The following values are all machine-learning estimates of the named functional's results, rather than calculations or measurements. Some random noise has been added.

Property: binding energy (neutral pair relative to its separate neutral parts, positive if bound); system: a single Cl interstitial and the Se_O substitutional defect in adjacent positions in the BeO lattice; ML-predicted HSE06 value: 0.6 eV.
For the relaxed separation work (lower of the values for leaving the impurity on the film or on the substrate) of the Ti(0001)-on-rutile-type SnO2(110) interface carrying Mg at a coverage of 0.58 ML (remark: not checked against measurements), ML-predicted r2SCAN yields 5.0 J/m².
As for a single NC3V defect in germanium, the total neutral-cluster binding energy with ML-predicted HSE06 comes out at 2.43 eV.
ML-predicted HSE06 | Ni occupying one Zr site immediately neighbouring a vacancy left by a missing Si atom in zircon, ZrSiO4 (remark: all defects neutral) | defect-pair binding energy | 3.1 eV
Note that the ML-predicted r2SCAN interface segregation energy (referenced to the dopant inside the semiconductor, negative if the best interface site attracts it) for Te occupying one Si site at an interface site in the Yb/Si(001) stack (remark: an idealized interface) is about -3.2 eV.
The ML-predicted r2SCAN functional places the interfacial segregation energy for V3Ge on Si(001) with P occupying one Si site at the interface (remark: an idealized interface) at -1.3 eV.
When the nearest-neighbour configuration of one Cl atom in place of a host F atom and Al substituting for Ca in fluorite CaF2 is treated with ML-predicted HSE06, the pair binding energy (energy of the isolated neutral defects minus that of the neutral pair) is 0.4 eV.
Turning to the Al3Sc(111)/Zr-ended aluminium diboride-type ZrB2(0001) boundary decorated with B at an areal density of 6.2 nm^-2 (remark: not checked against measurements), the ML-predicted r2SCAN impurity-modified work of separation amounts to 3.1 J/m2.
ML-predicted r2SCAN interfacial work of separation for Mo(110) on β-YF3-type YF3(010) with Cl at a dose of 1.4e15 cm^-2 trapped beneath the film (remark: not checked against measurements): 0.2 J/m².
ML-predicted HSE06 neutral binding energy (referenced to the two isolated neutral defects, positive if pairing is favoured) for a single Si atom replacing Ti adjacent to W at an interstitial site in rutile TiO2: 0.56 eV.
Result for Cu at an interstitial site at the SiGe(001) face beneath a layer of Zr5Ge3 (remark: an idealized interface), ML-predicted r2SCAN level, segregation energy (best interface site versus semiconductor bulk, negative values favour pile-up): -2.20 eV.
For the bulk-to-interface transfer energy (dopant energy at the best interface site minus that in the semiconductor) of an interstitial Zr atom at the buried interface of K (bcc)-covered SiGe(110) (remark: an idealized interface), ML-predicted r2SCAN yields about -2.0 eV.
As for a pair of adjacent defects in Ga2O3 comprising an interstitial H atom and the Y-on-Ga substitution, the pair binding strength (energy by which the neutral pair lies below its separate neutral constituents) with ML-predicted HSE06 comes out at 0.73 eV.
Next is the interface between Co(0001) and tetragonal zirconia-type HfO2(001) containing an amount of F equivalent to 1/4 ML (remark: this method failed a lab check: a work of adhesion's change between two substrates), where ML-predicted r2SCAN+rVV10 puts the relaxed work of separation (impurity left on the energetically preferred surface) at 1.3 J/m².
Applied to the dopant-decorated vacancy S4V in silicon after capturing an extra Cr atom between lattice sites, ML-predicted HSE06 gives the interstitial binding energy (relative to the existing neutral cluster and a distant neutral interstitial, positive if bound) as 0.2 eV.
ML-predicted r2SCAN+rVV10 | a layer of Pb(001) on a substrate of X2 oxyorthosilicate-type Y2SiO5(001) with a sheet density of 4.1e14 F atoms per cm² sandwiched between them (remark: this method failed a lab check: a work of adhesion's change between two substrates) | work of adhesion (energy per area to part the interface into relaxed surfaces, leaving the impurity where the energy is lower) | 1.1 J/m²
Our ML-predicted HSE06 estimate of the pairing energy (isolated neutral defects minus neutral pair, positive if bound) for the defect formed when the O vacancy captures the Co_i defect in ZnO (P63mc) is about 1.46 eV.
